| Formula | Theory | Remark | Result |
|---|---|---|---|
| amorphous W72Si13In11As4 oxide | ML-r2SCAN+rVV10 | a learned potential made the glass | E_form -2.2 eV atom⁻¹ |
| HgZnSe (Hg fraction 0.5)–InP heterointerface on a (001) GaAs₀.₃₇₅Sb₀.₆₂₅ substrate | ML-HSE06 + spin-orbit coupling | this method failed a lab check | ΔE_c (InP relative to Hg₀.₅Zn₀.₅Se) 0.6 eV |